A fitted model's guesses for known or invented materials:

Q: What does ML-r2SCAN shifted to the HSE06 gap give for Ba₃ZrO₅ (No. 13)?
A: The optical anisotropy Δn in the long-wavelength limit is 0.03.

Task: estimate the ML-r2SCAN+U shifted to the HSE06 gap result for NiMn₃(AsO₄)₄ (No. 6).
Answer: optical anisotropy Δn in the long-wavelength limit 0.14